Predictions of a model fitted to DFT for possibly hypothetical materials.

We ran ML-r2SCAN+rVV10 on a UZrBa2Cs2Te7(1-11) slab (space group P-1, triclinic) and found that its isotropic surface stress f (tensile positive) is 0.19 N/m.
When the (01-13) surface of Cd2Ge2SbP3 (space group P-3m1) is calculated with ML-r2SCAN+rVV10, the isotropic surface stress f (tensile positive) is 0.81 N/m.
When a V2HfCaO8(110) slab (space group I-4, tetragonal) is calculated with ML-r²SCAN, the isotropic surface stress f (tensile positive) is 0.81 N/m.
When the (310) surface of BaZn2Ru (space group I422) is calculated with ML-r²SCAN, the isotropic surface stress f (tensile positive) is 0.56 N/m.
We ran ML-r2SCAN+rVV10 on a GeTi2O5(110) slab (space group C2/c, monoclinic) and found that its isotropic surface stress f (tensile positive) is 0.41 N/m.
When a Bi2O6Se(111) slab (space group Ccce, orthorhombic) is calculated with ML-r²SCAN, the isotropic surface stress f (tensile positive) is 0.34 N/m.
We ran ML-r²SCAN on a MoTiN2(110) slab (space group Cmc2_1, orthorhombic) and found that its isotropic surface stress f (tensile positive) is 1.10 N/m.
When a GaCo4Mn3(114) slab (space group I4/mmm, tetragonal) is calculated with ML-r²SCAN, the isotropic surface stress f (tensile positive) is 0.02 N/m.
When an Au3Ru6Ag2Ti3(201) slab (space group P4_2/mmc, tetragonal) is calculated with ML-r²SCAN, the isotropic surface stress f (tensile positive) is 2.23 N/m.
When the (11-3) surface of Pr2CoPbO6 (space group P21/c) is calculated with ML-r²SCAN, the isotropic surface stress f (tensile positive) is 1.04 N/m.
When the (100) surface of BaPt4Ge6 (space group C2/c) is calculated with ML-r²SCAN, the isotropic surface stress f (tensile positive) is 0.83 N/m.
We ran ML-r²SCAN on the (100) surface of TiFe4P2 (space group P42/mnm) and found that its isotropic surface stress f (tensile positive) is 0.75 N/m.
We ran ML-r²SCAN on a B2 RhHo(100) slab and found that its isotropic surface stress f (tensile positive) is 0.99 N/m.
We ran ML-r²SCAN on the (101) surface of ZnGeP2 (space group I-42d) and found that its isotropic surface stress f (tensile positive) is 2.70 N/m.
We ran ML-r2SCAN+rVV10 on a Nb2SeS5(010) slab (space group P-1, triclinic) and found that its isotropic surface stress f (tensile positive) is 0.05 N/m.
We ran ML-r²SCAN on a NbSc3N4(131) slab (space group Cmmm, orthorhombic) and found that its isotropic surface stress f (tensile positive) is 3.31 N/m.
We ran ML-r²SCAN on a SnMo3(331) slab (space group Fm-3m, cubic) and found that its isotropic surface stress f (tensile positive) is 2.87 N/m.
When a Ni2Ba(001) slab (space group P2_1/m, monoclinic) is calculated with ML-r²SCAN, the isotropic surface stress f (tensile positive) is 0.29 N/m.
When a ScTiGe5Mo5C8(001) slab (space group P4/mmm, tetragonal) is calculated with ML-r²SCAN, the isotropic surface stress f (tensile positive) is 1.94 N/m.
We ran ML-r²SCAN on the (110) surface of LaAgSn2 (space group Cmcm) and found that its isotropic surface stress f (tensile positive) is 0.98 N/m.
When a rock salt MgO(331) slab is calculated with ML-r2SCAN+U, the isotropic surface stress f (tensile positive) is 1.49 N/m.
We ran ML-r²SCAN on the (101) surface of Ca5Cu3 (space group I4/mcm) and found that its isotropic surface stress f (tensile positive) is 0.44 N/m.
When an Ir7Sn3P4(11-1) slab (space group C2/m, monoclinic) is calculated with ML-r²SCAN, the isotropic surface stress f (tensile positive) is 1.50 N/m.
When a FrO(001) slab (space group P2_1/c, monoclinic) is calculated with ML-r²SCAN, the isotropic surface stress f (tensile positive) is 0.50 N/m.